Machine-learning estimates, not calculations

When B on Ga's site next to Re on In's site in In0.5Ga0.5As, with In and Ga in alternate (001) planes (the real alloy is mostly random) is calculated with ML-HSE06, the complex binding energy, B_Ga(0) + Re_In(+1) → B_Ga–Re_In(+1) is -0.05 eV.
When K in place of one In atom paired with interstitial H in zinc-blende InP is calculated with estimated HSE06, the energy gain upon K_In(0) + H_i(+1) → K_In–H_i(+1) is 0.93 eV.
We ran surrogate HSE06 on Sr at a site normally held by Zr immediately neighbouring Re on the Zr sublattice in monoclinic ZrO2 and found that its energy lowering upon pairing, Re_Zr(0) + Sr_Zr(-2) → Re_Zr–Sr_Zr(-2) is 0.21 eV.
When the first-neighbour pair formed by the H_Si substitutional defect and a single F interstitial in zinc-blende SiGe (F-43m) (an ordered alloy) is calculated with ML-predicted HSE06, the binding energy (positive if they attract) (between neutral defects) is 2.14 eV.